1. NaAgHfF6 in P-31c: ML-DFT-r2SCAN hole density-of-states effective mass 24.3 mₑ
2. CdCs3F11K2Sr in P-1: ML-DFT-r2SCAN hole density-of-states effective mass 13.5 mₑ
3. Cl12F10Fe5MnPb3 in P1: ML-r²SCAN+U hole density-of-states effective mass 8.6 mₑ
4. O′3-type Co2Na3O6Sb: ML-r²SCAN+U hole density-of-states effective mass 12.3 mₑ
5. AlCaNbO5 in C2/c: ML-DFT-r2SCAN hole density-of-states effective mass 5.0 mₑ
6. CdCl6Cs2V in Fm-3m: ML-r²SCAN+U+rVV10 hole density-of-states effective mass 6.9 mₑ
7. CoGe2MgO6 in P-1: ML-r²SCAN+U hole density-of-states effective mass 10.5 mₑ
8. Ag2H6N14Si18 in P21/c: ML-r²SCAN+rVV10 hole density-of-states effective mass 3.65 mₑ